Estimated by a model fitted to DFT

[ML-estimated HSE06] o-HfO2 (Pca21), Nb on Hf's site next to O on Hf's site (remark: shallow levels aren't counted): transition level below conduction band (-6/-7) = 0.04 eV
[surrogate HSE06] monoclinic ZrO2 (P21/c), complex of Mo occupying one Zr site and interstitial H at nearest-neighbour separation (remark: shallow levels aren't counted): transition level below conduction band (-1/-2) = 0.47 eV